Surrogate-model predictions

film of YZn (111) on RbLuO2 (0001) by ML-estimated r2SCAN+rVV10 (remark: this method failed a lab check: work of separation) => work of separation 0.5 J/m²
film of Cu3Au (111) on TiTc (111) by ML-estimated r2SCAN+rVV10 => work of separation 3.6 J/m²
film of rhombohedral LaAlO3 (11-20) on Mg2Si (110) by ML-estimated r2SCAN+rVV10 => work of separation 1.7 J/m²
film of BaSe (100) on rhombohedral GeTe (11-20) by ML-estimated r2SCAN+rVV10 => work of separation 0.4 J/m²
film of Ca3AsN (110) on CrGeTe3 (0001) by ML-estimated r2SCAN+rVV10 => work of separation 0.5 J/m²
film of V3Sb (100) on TaNi3 (010) by ML-estimated r2SCAN+rVV10 => work of separation 4.5 J/m²
film of TiAl3 (112) on hexagonal Co (0001) by ML-estimated r2SCAN+rVV10 => work of separation 4 J/m²
film of NbO (100) on TaO2 (110) by ML-estimated r2SCAN+rVV10 => work of separation 2.5 J/m²
film of WB2 (0001) on Nb4N5 (100) by ML-estimated r2SCAN+rVV10 => work of separation 3.6 J/m²
film of CaP (10-10) on NaCl (100) by ML-estimated r2SCAN+rVV10 => work of separation 0.6 J/m²
film of Hf (0001) on TiIr3 (100) by ML-estimated r2SCAN+rVV10 => work of separation 6.6 J/m²
Cmcm CaTi2O4(001) on I41md TaP(103) by ML-estimated r2SCAN+rVV10 => work of separation 1.6 J/m²
film of W2B (101) on MgAg (110) by ML-estimated r2SCAN+rVV10 => work of separation 3 J/m²
Fddd TiSi2(111) on I4/mmm Sr4P2O(001) by ML-estimated r2SCAN+rVV10 (remark: this method failed a lab check: work of separation) => work of separation 1.3 J/m²
Pnma ZrGe(001) on Cccm SrGa2Te4(110) by ML-estimated r2SCAN+rVV10 (remark: this method failed a lab check: work of separation) => work of separation 1.2 J/m²
film of VIr3 (110) on NdAlO3 (01-12) by ML-estimated r2SCAN+rVV10 (remark: this method failed a lab check: work of separation) => work of separation 2.1 J/m²
I4/mmm ZrH2(101) on I-42d MgGeP2(100) by ML-estimated r2SCAN+rVV10 (remark: this method failed a lab check: work of separation) => work of separation 1.9 J/m²
film of Ni2B (101) on Hf3AlN (001) by ML-estimated r2SCAN+rVV10 => work of separation 4.2 J/m²
film of TmIn3 (110) on In (101) by ML-estimated r2SCAN+rVV10 => work of separation 1.4 J/m²
film of Nb3Ge (100) on Ag2BaSnSe4 (001) by ML-estimated r2SCAN+rVV10 (remark: this method failed a lab check: work of separation) => work of separation 2.4 J/m²
I4/m Zr5Te4(100) on Fm-3m LiBr(110) by ML-estimated r2SCAN+rVV10 (remark: this method failed a lab check: work of separation) => work of separation 0.6 J/m²
Pm-3m HoRh(110) on P63mc CuI(10-10) by ML-estimated r2SCAN+rVV10 (remark: this method failed a lab check: work of separation) => work of separation 1.4 J/m²
P6/mmm La10Si8O3(10-10) on I4/mmm TaNi2(112) by ML-estimated r2SCAN+rVV10 => work of separation 3.4 J/m²
film of Ru2B3 (10-12) on TaO2 (110) by ML-estimated r2SCAN+rVV10 => work of separation 2.5 J/m²
film of Ni3S2 (10-11) on Cs2Se3 (010) by ML-estimated r2SCAN+rVV10 (remark: this method failed a lab check: work of separation) => work of separation 0.6 J/m²
film of Ti2GaN (0001) on Ag2BaS2 (0001) by ML-estimated r2SCAN+rVV10 (remark: this method failed a lab check: work of separation) => work of separation 2.3 J/m²
film of Ge (110) on BaMoO4 (001) by ML-estimated r2SCAN+rVV10 => work of separation 0.5 J/m²
film of Pd7Se2 (10-1) on TiAlN2 (001) [rock salt (100)] by ML-estimated r2SCAN+rVV10 => work of separation 2.5 J/m²
film of Nb3Au (100) on LiO (0001) by ML-estimated r2SCAN+rVV10 (remark: this method failed a lab check: work of separation) => work of separation 7.1 J/m²
film of Cr5B3 (001) on Ir (100) by ML-estimated r2SCAN+rVV10 => work of separation 7.1 J/m²
interface between Sc (0001) and BaO-terminated BaTiO3 (001) by ML-estimated r2SCAN+rVV10 (remark: this method failed a lab check: a work of adhesion's change between two substrates) => work of separation 1.4 J/m²
I4/mcm Zr2Si(101) on P63/mcm Y5Si3(10-10) by ML-estimated r2SCAN+rVV10 => work of separation 2.9 J/m²